Output of a DFT surrogate for materials that may not exist (not calculations).

GaP0.375Sb0.625/GaP0.875Sb0.125, coherently strained to (001)-oriented AlSb
functional: ML-HSE06 + spin-orbit coupling
remark: this method failed a lab check
conduction band step from GaP0.375Sb0.625 to GaP0.875Sb0.125: -0.28 eV